Properties predicted by machine learning for known or invented materials (not simulated directly):

crystal & space group & case & theory & remark & ionisation energy [eV] \\
\hline
CuB4N2H4Cl2 & C2/m & (100) surface, from the bulk band edges & ML-hybrid DFT (HSE06) & - & 6.10 \\
C₅H₅RhN₅O₃ & P1̄ & (010) slab, from the bulk band edges & ML-hybrid DFT (HSE06) & - & 6.52 \\
Ba2GeO3 & P-3 & (10-11) surface, from the bulk band edges & ML-DFT (r2SCAN) & - & 3.29 \\
plumbous oxide & I2₁3 & (110) slab, from the bulk band edges & ML-hybrid DFT (HSE06) & - & 5.29 \\
NaF₂ (sodium fluoride) & C2/c & (010) slab, from the bulk band edges & ML-DFT (r2SCAN) & - & 8.31 \\
CsLaS₂ (cesium lanthanum sulfide) & R3̄m & (101̄4) slab, from the bulk band edges & ML-hybrid DFT (HSE06) & - & 5.09 \\
Ni₃Sc₂O₆ & Pnnm & (101) slab, from the bulk band edges & ML-r²SCAN+U & - & 5.54 \\
Y₄N₂Te₂S & C2/m & (010) slab, from the bulk band edges & ML-hybrid DFT (HSE06) & - & 4.01 \\
green phase CuDy₂BaO₅ & - & (010) slab, from the bulk band edges & ML-DFT (r2SCAN) & 4f levels left out & 4.07 \\
ordered ZnSe₀.₂S₀.₈ & I4̄m2 & (001) slab, from the bulk band edges & ML-hybrid DFT (HSE06) & - & 6.15 \\
Na2HfF6 & P-3m1 & (10-10) surface, from the bulk band edges & ML-hybrid DFT (HSE06) & - & 9.47 \\
MgHg2Zn2Te5 & I-4m2 & (001) surface, from the bulk band edges & ML-hybrid DFT (HSE06) & - & 5.24 \\
Sr₃OSe₂ & C2/c & (111̄) slab, from the bulk band edges & ML-DFT (r2SCAN) & - & 4.43 \\
Fe₂MnO₄ (iron manganese oxide) & I4/mmm & (102) slab, from the bulk band edges & ML-r²SCAN+U & - & 5.09 \\
LaGdTiPdO7 & C2/m & (110) surface, from the bulk band edges & ML-hybrid DFT (HSE06) & - & 6.16 \\
K₂Co₃As₄O₁₄ & P1̄ & (001) slab, from the bulk band edges & ML-hybrid DFT (HSE06) & - & 6.41 \\